Calculated results with some random noise added

| crystal | space group | system | functional | remark | result |
|---|---|---|---|---|---|
| diamond cubic Si | Fd-3m | Au on Si's site next to Ge on Si's site | approximate HSE06 | - | binding energy (positive if they attract) (Au_Si(+1) + Ge_Si(0) → Au_Si–Ge_Si(+1)) -0.27 eV |
| corundum (Al2O3) | - | single Ge atom replacing Al directly beside Mg substituting for Al | approximate HSE06 | some electrons of Ge_Al–Mg_Al(-4) may be the host's own; some electrons of Ge_Al(-3) may be the host's own | complex binding energy with E_F at the conduction band's bottom -0.73 eV |
| 4H-SiC | - | B on C's site next to a vacancy of Si | approximate HSE06 | B_C–v_Si(-1) can rearrange into a lower defect; B_C–v_Si can rearrange into a lower defect; v_Si can rearrange into a lower defect | binding energy evaluated at mid-gap 1.16 eV |
| polar orthorhombic HfO2 | Pca21 | F on the O sublattice directly beside La occupying one Hf site | approximate HSE06 | the host may rearrange around F_O–La_Hf(+2); the host may rearrange around La_Hf(+1) | binding energy (positive if they attract) (F_O(+1) + La_Hf(+1) → F_O–La_Hf(+2)) -0.18 eV |